Estimates from a network trained on simulations.

When Ti4PO3 in P63/mmc is calculated with ML-DFT-r2SCAN, the R at λ = 450 nm is 65 %.
When Mg3In3HfTe8 in R-3m is calculated with ML-r2SCAN+rVV10, the formation energy with SOC is -0.7 eV/atom.
When PdCoMn6Se9S7 in P-1 is calculated with ML-r2SCAN+rVV10, the ε1 at 633 nm is 8.
When Ba(110) on Ti-ended Ti2AlC(0001) (211 MAX structure) is calculated with ML-r2SCAN+rVV10 (remark: this method failed a lab check), the equilibrium contact angle is 0 deg.
We ran ML-DFT-r2SCAN on Pd3Al2ScEr3 in P6_3mc and found that its Debye temp. is 237 K.
When AcLiS2 in I4_1/amd is calculated with ML-r2SCAN+rVV10, the in-plane (ab) electron effective mass is 0.5 mₑ.
We ran ML-DFT-r2SCAN on AuGaPt4 in P4/mmm and found that its binding energy per atom relative to free atoms (SOC included) is 4.7 eV/atom.
We ran ML-r2SCAN+rVV10 on RuZrB2 in R-3m and found that its crystal density is 7.8 g cm⁻³.
We ran ML-DFT-r2SCAN on Zr3Cu5Fe6 in Pmmn and found that its DOS at EF is 0.6 per eV per atom.
We ran ML-DFT-r2SCAN on Ba3ZnGe4Ir2Au8 in C2/m and found that its plasmonic FOM (−Re ε/Im ε) at 633 nm is 0.2.
When C13H11NNiO6 in P-1 is calculated with ML-r2SCAN + spin-orbit coupling, the spin-orbit-induced spin splitting in the valence band is 0.0 meV.
When BaCu3S4 in Fd-3m is calculated with ML-DFT-r2SCAN, the interband part of Im ε(ω) at a photon energy of 0.75 eV is 17.
We ran ML-DFT-r2SCAN on Nb3Cr2Be12C10 in P4/mmm and found that its absolute spin polarisation at the Fermi level is 0 %.
We ran ML-DFT-r2SCAN on Mg2V in P6_3/mmc and found that its rms electron group velocity at EF is 2.9 ×10⁵ m/s.
We ran ML-DFT-r2SCAN on AlCo2LaC in Cmcm and found that its ωp,min is 2.0 eV.
We ran ML-DFT-r2SCAN on Al3Ga4MgCa2 in P-4m2 and found that its R at the reflectance dip is 54 %.